Surrogate-model predictions

hexagonal La2O3, Se at an O site paired with Sr on the La site; ML-HSE06 (remark: shallow levels aren't counted); transition level above valence band (+1/-1) 1.92 eV
zinc-blende GaAs, nearest-neighbor pair of a Mo_Ga substitution and Mo replacing a Ga atom; ML-HSE06 (remark: shallow levels aren't counted); location of ε(+1/0) above the valence band edge 0.59 eV
α-quartz SiO2 [P3221], Be on Si's site next to S on O's site; ML-HSE06 (remark: shallow levels aren't counted); ε(+1/0) referenced to the valence band edge 2.3 eV
monoclinic ZrO2 [P21/c], Y-on-Zr substitution next to a single Ga atom replacing O; ML-HSE06 (remark: shallow levels aren't counted); thermodynamic -1/-2 level above the valence band 3.49 eV